| Compound | Symmetry | Functional | Surface energy [J/m²] |
|---|---|---|---|
| (1 1 0)-oriented Zn4TeS3 surface | Pmn21, #31 | ML-r²SCAN+rVV10 | 0.50 |